About these data: all values are estimated by a machine-learned model of the named method and are neither calculated nor measured. Some random noise has been added.

In this work, the association energy (neutral pair from neutral constituents, isolated defects minus complex) for Co on Si's site next to interstitial Pt in diamond cubic Si (Fd-3m) at the ML-estimated HSE06 level is 1.8 eV.
Within ML-estimated r²SCAN+rVV10, the relaxed adhesion energy (work per area to split the interface, minimized over which surface keeps the impurity) for the Cd(0001)/V-terminated VB2(0001) stack with 7.4 atoms of Ti per square nanometre between the layers (remark: this method has passed no lab check, and failed one on pairs that react) comes to 2.9 J/m2.
Based on ML-estimated r²SCAN, the segregation energy for the YNi (relaxed from COD 2106095)/Si(001) heterointerface hosting the Au_i defect (remark: an idealized interface) is estimated at -3.37 eV.
Checked the ML-estimated r²SCAN best-site segregation energy (interface minus semiconductor interior) for Mg on the Ge sublattice at the Ge(111) face beneath a layer of Sr (fcc) (remark: an idealized interface) and got 0.0 eV.
The ML-estimated r²SCAN best-site segregation energy (interface minus semiconductor interior) for the In-on-Si substitution at the interface of Si(001) with an overlayer of Ta0.7Ga0.3O2.2 (remark: an idealized interface; a learned potential made the glass) is -0.2 eV.
Turning to a W_{Zr}-H_{O} pair in zircon-type ZrSiO₄, the ML-estimated HSE06 binding energy (positive if they attract) (between neutral defects) amounts to about 0.1 eV.
Entry for a vacant site bordered by two Bi in substitutional positions in diamond cubic silicon (Fd3̄m) after capturing an interstitial Ag atom: ML-estimated HSE06 sequential binding energy (energy with which the preformed neutral cluster holds one further neutral interstitial) = 3.24 eV.
